Estimated by a model fitted to DFT

In0.5Ga0.5As, with In and Ga in alternate (001) planes (the real alloy is mostly random), extra H atom between lattice sites next to the Ti-on-In substitution by estimated HSE06 → binding energy (positive if they attract) (Fermi level at the conduction band's bottom) 0.07 eV
InGaZnO4 [P2/m], B on Ga's site next to Fe on Zn's site, an ordered alloy by ML-predicted HSE06 (remark: shallow levels aren't counted) → +2/+1 ionization level above the VBM 0.16 eV
Si, complex of S on a lattice site and vanadium at an interstitial site by estimated hybrid DFT (HSE06) → binding energy Eb ((S_Si–vanadiumᵢ)[0] from S_Si[0] + vanadiumᵢ[0], > 0 is attractive) 1.65 eV
HfZrO4 [Pc], one Ba atom in place of a host Hf atom in the first coordination shell of the As-on-Zr substitution, an ordered alloy by ML-estimated HSE06 (remark: shallow levels aren't counted) → (-3/-5) level measured from the valence band maximum 5.05 eV
α-Al2O3 [R-3c], nearest-neighbor pair of a C interstitial and Ca replacing an Al atom by ML-predicted HSE06 → energy lowering upon pairing, Ca_Al(-1) + C_i(+2) → Ca_Al–C_i(+1) 1.41 eV
4H-SiC, Cr interstitial immediately neighbouring S at a site normally held by C by ML-estimated HSE06 → binding energy evaluated at the valence band's top -2.01 eV
polar orthorhombic HfO2 [Pca2_1, #29], defect pair of a Fe dopant on a Hf site and interstitial vanadium by surrogate HSE06 (remark: shallow levels aren't counted) → transition level ε(3+/2+) measured from the VBM 0.72 eV
HfSiO4 [I41/amd], Mg at a site normally held by Hf paired with the Co interstitial at nearest-neighbour distance by ML-predicted HSE06 (remark: shallow levels aren't counted) → ε(+3/+1) above the valence band maximum 0.11 eV
wurtzite AlN, I in place of one N atom paired with Mg at an Al site by ML-HSE06 → fixed-charge binding energy for I_N(0) + Mg_Al(-1) → I_N–Mg_Al(-1) 0.53 eV
SrTiO3 [I4/mcm], migration of interstitial W, tetragonal, charge +3 by ML-predicted r2SCAN → migration barrier 2.17 eV
rutile SnO2 [P42/mnm], zinc substituting for tin paired with a chlorine interstitial by estimated HSE06 → complex binding energy with E_F at the valence band's top 0.77 eV
bixbyite Y2O3, complex of scandium in place of one yttrium atom and a vacancy on the yttrium site by ML-HSE06 (remark: shallow levels aren't counted) → 0/-3 charge-state transition energy above the VBM 1.86 eV
cubic Sc2O3 [Ia-3], substitutional titanium on the scandium sublattice paired with a lithium interstitial by surrogate HSE06 (remark: shallow levels aren't counted) → +2/+1 charge-state transition energy above the VBM 3.69 eV
beta-Si3N4 [P63/m], nearest-neighbor pair of zinc replacing a silicon atom and phosphorus at a nitrogen site by estimated HSE06 (remark: shallow levels aren't counted) → ε(0/-1) above the valence band maximum 2.1 eV
hexagonal La2O3 [P-3m1], Sb on La's site next to interstitial Cr by surrogate HSE06 (remark: shallow levels aren't counted) → transition level above valence band (+4/+2) 2.5 eV
bixbyite In2O3, vacancy of In next to interstitial C by estimated HSE06 → binding energy in the neutral charge state 5.73 eV